Estimated by a model fitted to DFT

1. zinc-blende SiC, interstitial H beside a Ge atom occupying a Si site: ML-predicted HSE06 binding energy at E_F = the valence band's top 0.13 eV
2. wurtzite AlN, P-on-Al substitution immediately neighbouring C at an interstitial site: ML-predicted HSE06 (remark: shallow levels aren't counted) 0/-2 level relative to the VBM 4.78 eV